NbZn3Ga6Te9S7 [P-1] was studied in ML-r2SCAN+rVV10 and r2SCAN, where its band center of the strongest IR absorption equals 286 1/cm.
Within ML-r2SCAN+rVV10 and r2SCAN, Cs2CoAs2 [Cmcm] is found to have a band center of the strongest IR absorption of 236 1/cm.
Rb2LiTiF6 [Immm] was studied in ML-r2SCAN+U and HSE06, where its band center of the strongest IR absorption equals 392 1/cm.
Within ML-r2SCAN, Sr2Y2Se5 [P2_1/m] is found to have a band center of the strongest IR absorption of 154 1/cm.
Within ML-r2SCAN+rVV10 and r2SCAN, Ba5Ga4Te4S7 [Imm2] is found to have a band center of the strongest IR absorption of 283 1/cm.
Within ML-r2SCAN+U and HSE06, Sr4CoRuO8 [Cmmm] is found to have a band center of the strongest IR absorption of 441 1/cm.
RbMn4Br9 [I41/a] was studied in ML-r2SCAN+U+rVV10 and HSE06, where its band center of the strongest IR absorption equals 159 1/cm.
BaAuF4 [I4/mcm] was studied in ML-r2SCAN and HSE06, where its band center of the strongest IR absorption equals 372 1/cm.
picromerite (K2Mg(SO4)2·6H2O) was studied in ML-r2SCAN, where its band center of the strongest IR absorption equals 3554 1/cm.
Be2Sn2SbP3 [C2] was studied in ML-r2SCAN+rVV10 and r2SCAN, where its band center of the strongest IR absorption equals 513 1/cm.
Within ML-r2SCAN, Al2In4Ga3Sb9 [P-1] is found to have a band center of the strongest IR absorption of 285 1/cm.
SnSi4 [Cmcm] was studied in ML-r2SCAN, where its band center of the strongest IR absorption equals 335 1/cm.
Ba2La2NiTe2O12 [R-3] was studied in ML-r2SCAN+U and HSE06, where its band center of the strongest IR absorption equals 410 1/cm.
Within ML-r2SCAN, CaFe2(SO4)4 [C2/m] is found to have a band center of the strongest IR absorption of 1037 1/cm.
Within ML-r2SCAN+U and HSE06, Ce2W3O12 [C2/c] is found to have a band center of the strongest IR absorption of 728 1/cm.
Within ML-r2SCAN+rVV10 and r2SCAN, Y4Si3S12 [R3c] is found to have a band center of the strongest IR absorption of 457 1/cm.
Within ML-r2SCAN, SrAl2In2SnO9 [P2] is found to have a band center of the strongest IR absorption of 549 1/cm.
Within ML-r2SCAN+rVV10 and r2SCAN, LaY3Ga4S3O9 [Cmc2_1] is found to have a band center of the strongest IR absorption of 457 1/cm.
Within ML-r2SCAN+U and HSE06, PdMoO3 [P1] is found to have a band center of the strongest IR absorption of 615 1/cm.
Mg2TiCO6 [C2] was studied in ML-r2SCAN, where its band center of the strongest IR absorption equals 1275 1/cm.
Mg3Be7H20 [Pc] was studied in ML-r2SCAN, where its band center of the strongest IR absorption equals 1364 1/cm.
Within ML-r2SCAN, LaBiTe3 [R3c] is found to have a band center of the strongest IR absorption of 87 1/cm.
Within ML-r2SCAN+U+rVV10 and HSE06, Mn3V2CdO15 [C2/m] is found to have a band center of the strongest IR absorption of 697 1/cm.
Within ML-PBEsol+U, Y2Co2Te3O3 [Pnma] is found to have a band center of the strongest IR absorption of 442 1/cm.